Estimates from a network trained on simulations for materials that may not exist (not first-principles results).

Rb2ZnNpS4 (P2/m) was studied in ML-r²SCAN+rVV10, where its hole density of states mass equals 2.47 m_e. N$_{16}$H$_{19}$CrS$_2$ (P$\bar{1}$) was studied in ML-r²SCAN+rVV10, where its hole density of states mass equals 10.8 m_e. InScHBP$_2$O$_9$ (P$\bar{1}$) was studied in ML-r2SCAN meta-GGA, where its hole density of states mass equals 9.2 m_e. Within ML-r²SCAN+rVV10, Ba3In2As4 (Pnnm) is found to have a hole density of states mass of 0.71 m_e. Within ML-r²SCAN+U+rVV10, cesium manganese neptunium chloride (CsMnNpCl$_6$) (P312) is found to have a hole density of states mass of 18.4 m_e. chromium titanium molybdenum oxide (CrTiMoO$_6$) (P4$_2$nm) was studied in ML-r2SCAN meta-GGA, where its hole density of states mass equals 3.46 m_e. Within ML-r2SCAN meta-GGA, aluminum fluoride (AlF$_3$) (Pm$\bar{3}$m) is found to have a hole density of states mass of 11.1 m_e. Li2PuN2 (#164) was studied in ML-r2SCAN meta-GGA, where its hole density of states mass equals 2.79 m_e.